A neutral Ga vacancy defect in Ga5 O8 [C2/m] (Ga-rich) was studied in ML-r2SCANh, where its energy of formation equals 8.00 eV. A neutral Pr vacancy in Pr2CuGe3 [P-43m] (Pr-rich) was studied in ML-r2SCAN meta-GGA, where its energy of formation equals 4.22 eV. Within ML-r2SCAN meta-GGA, a neutral Mg vacancy defect in Ir1 Mg2 N5 Sr1 [Amm2] (Mg-rich) is found to have an energy of formation of 3.49 eV. Within ML-r2SCAN meta-GGA, a neutral B vacancy defect in B6 Si21 Sn2 [Fm-3m] (B-rich) is found to have an energy of formation of 2.26 eV. Within ML-r2SCAN meta-GGA, a neutral Y vacancy defect in B2 Y1 [P6/mmm] (Y-rich) is found to have an energy of formation of 4.69 eV. A neutral Zr vacancy defect in C1 Rh3 Zr1 [Pm-3m] (Zr-rich) was studied in ML-r2SCAN meta-GGA, where its energy of formation equals 1.93 eV. Within ML-r2SCAN meta-GGA, a neutral N vacancy defect in Hf1 N5 Sr1 Y3 [C2/c] (N-rich) is found to have an energy of formation of 2.92 eV. Within ML-r2SCAN meta-GGA, a neutral Ba vacancy defect in Ba40 Cu6 Ni9 Rh10 [F-43m] (Ba-rich) is found to have an energy of formation of 0.70 eV.